Machine-learning estimates, not calculations

Calculations on Cs2PbCl6(110) covered by CoSi(110) with estimated r2SCAN+rVV10 (remark: this method failed a lab check: work of separation) yield a work of interfacial separation of 0.9 J m-2.
With estimated r2SCAN+rVV10, we obtain for TaB(001) covered by Sn(100) a work of interfacial separation of 2.67 J m-2.